According to ML-r²SCAN+rVV10, Cd7TeBr12 (R3) has an E of 28.3 GPa.
At the ML-HSE06 hybrid DFT level, Gd2Y2SeO5 (Pnc2) shows a n_max − n_min of 0.069.
At the ML-r²SCAN+rVV10 level, SbPSe3 (Pnma) shows a maximum ω_LO(Γ) of 346 cm^-1.
According to ML-r2SCAN meta-GGA, ordered ZrGe0.5Si0.5 (P2_1/m, #11) has a phonon contribution to the Helmholtz free energy (T = 600 K) of -113 meV/atom.